# Approximate values from a learned model

Gd3Y3V3O16 [P21] by ML-r²SCAN => electronic part of the relative permittivity (εel) 5.0